Rough figures, taken from calculations and perturbed at random

* cubic yttrium oxide, Hf(Y)-N(O): approximate DFT-HSE06 binding energy of the complex (Hf(Y)⁺¹ + N(O)⁻¹ -> (Hf(Y)-N(O))⁰, positive if bound) 0.47 eV
* 4H-SiC in P63mc, Be on Si's site next to interstitial O: approximate DFT-HSE06 (remark: Be_Si–O_i can rearrange into a lower defect) binding energy of the complex (Be(Si)⁻² + Oᵢ⁰ -> (Be(Si)-Oᵢ)⁻², positive if bound) 1.2 eV
* zinc-blende gallium arsenide, B(Ga)-V(Ga): approximate DFT-HSE06 (remark: B_Ga–v_Ga can rearrange into a lower defect; v_Ga can rearrange into a lower defect) binding energy of the complex (B(Ga)⁰ + V(Ga)⁻³ -> (B(Ga)-V(Ga))⁻³, positive if bound) -0.36 eV
* wurtzite AlN in P63mc, Be on Al's site next to Ge on Al's site: approximate DFT-HSE06 binding energy of the complex (Be(Al)⁻¹ + Ge(Al)⁺¹ -> (Be(Al)-Ge(Al))⁰, positive if bound) 0.93 eV